| Compound | Symmetry | Functional | Mean acoustic wave velocity [km s⁻¹] |
|---|---|---|---|
| NdPt₄Ir | P6/mmm | ML-r2SCAN | 2.43 |
| BaSr2CaLa2Zn6 | R3m | ML-r2SCAN | 2.12 |